ML-r2SCAN and r2SCAN+rVV10 gives LiTlS2 (space group R3m, rhombohedral) a static dielectric constant ε_0 of 15.0.
ML-r2SCAN gives Ca2ZnWO6 (space group Fm-3m, cubic) a static dielectric constant ε_0 of 41.2.
ML-r2SCANh predicts that gold(I) iodide (AuI) (space group Cmcm, orthorhombic) has a static dielectric constant ε_0 of 8.4.
ML-r2SCAN+U and PBEsol+U predicts that ScCrSbO6 (space group P42nm, tetragonal) has a static dielectric constant ε_0 of 27.1.
ML-r2SCANh predicts that SrCuO2 (space group C2/m, monoclinic) has a static dielectric constant ε_0 of 10.7.
ML-r2SCAN and HSE06 gives Y6IrO12 (space group R-3, rhombohedral) a static dielectric constant ε_0 of 18.5.
ML-r2SCAN+U and HSE06 gives LiMo(CrO4)2 (space group C2/m, monoclinic) a static dielectric constant ε_0 of 12.1.
ML-r2SCAN+U and HSE06 gives calcium metatantalate (CaTa2O6) (space group Fm-3m, cubic) a static dielectric constant ε_0 of 118.
ML-r2SCAN+U and HSE06 predicts that barium metaniobate (BaNb2O6) (space group P-31m, trigonal) has a static dielectric constant ε_0 of 20.7.
ML-r2SCAN predicts that AgHIF7 (space group P-1, triclinic) has a static dielectric constant ε_0 of 6.7.
ML-r2SCAN predicts that Tl4TiO4 (space group P-1, triclinic) has a static dielectric constant ε_0 of 20.9.
ML-r2SCAN gives AlSbO3 (space group Pm, monoclinic) a static dielectric constant ε_0 of 11.0.